Formula & Space group & Functional & Hydrostatic bulk modulus [GPa] \\
\hline
CuSc₃Te₂Y₃ & P-62m & ML-r²SCAN & 68 \\